## AgCuZnGeTe₄ (space group I-4)
ML-r²SCAN+rVV10 results
cohesive energy with SOC: 2.92 eV/atom

## Co3NiPd18Rh2 (space group Pmm2)
ML-DFT (r2SCAN) results
cohesive energy with SOC: 4.30 eV/atom

## ZrSn(AsO₄)₂ (space group C2/m)
ML-DFT (r2SCAN) results
cohesive energy with SOC: 4.99 eV/atom

## Co5Ni5Pd2 (space group C2/m)
ML-DFT (r2SCAN) results
cohesive energy with SOC: 4.51 eV/atom

## Mg₈Ti₆Ge₃B₂ (space group P6₃/mmc)
ML-DFT (r2SCAN) results
cohesive energy with SOC: 3.74 eV/atom

## Mn₆PtIr₂ (space group P-62m)
ML-r²SCAN+rVV10 results
cohesive energy with SOC: 4.79 eV/atom

## BaY₂Ni₅Bi₂ (space group Cm)
ML-DFT (r2SCAN) results
cohesive energy with SOC: 3.97 eV/atom

## RhGa₂ (space group Fm-3m)
ML-DFT (r2SCAN) results
cohesive energy with SOC: 4.11 eV/atom

## Fe2Co2PdAu (space group Cmcm)
ML-DFT (r2SCAN) results
cohesive energy with SOC: 4.40 eV/atom

## Ca₃WAu₁₂ (space group P4/mmm)
ML-DFT (r2SCAN) results
cohesive energy with SOC: 3.88 eV/atom

## RuZnGe₄ (space group I4/mcm)
ML-DFT (r2SCAN) results
cohesive energy with SOC: 3.79 eV/atom

## SrCdI4 (space group I4/mcm)
ML-r²SCAN+rVV10 results
cohesive energy with SOC: 2.58 eV/atom

## Ti₅TaRu₆ (space group Immm)
ML-DFT (r2SCAN) results
cohesive energy with SOC: 6.40 eV/atom

## Mn₃Al₂Pd₅Ru₅Au₅ (space group R-3m)
ML-DFT (r2SCAN) results
cohesive energy with SOC: 4.54 eV/atom

## TiNb₁₄Si (space group P4/mmm)
ML-DFT (r2SCAN) results
cohesive energy with SOC: 6.23 eV/atom

## Pt₂AlIr₃ (space group Amm2)
ML-DFT (r2SCAN) results
cohesive energy with SOC: 5.88 eV/atom

## WRh2Be (space group Fm-3m)
ML-DFT (r2SCAN) results
cohesive energy with SOC: 5.69 eV/atom

## CrZn₂NbGe (space group I4mm)
ML-DFT (r2SCAN) results
cohesive energy with SOC: 3.40 eV/atom

## Nb₆BiAl (space group Pm-3)
ML-DFT (r2SCAN) results
cohesive energy with SOC: 5.55 eV/atom

## Ba₃W₈Sb₃ (space group C2/m)
ML-r²SCAN+rVV10 results
cohesive energy with SOC: 5.69 eV/atom

## Sc₉HfTi₂ (space group P4/mmm)
ML-DFT (r2SCAN) results
cohesive energy with SOC: 4.20 eV/atom

## AuPd₂Pt (space group I4/mmm)
ML-DFT (r2SCAN) results
cohesive energy with SOC: 4.27 eV/atom

## LaAu₂(SeO₄)₄ (space group C2/m)
ML-DFT (r2SCAN) results
cohesive energy with SOC: 3.76 eV/atom

## Mg₂Ir₃Zn (space group R-3m)
ML-DFT (r2SCAN) results
cohesive energy with SOC: 4.32 eV/atom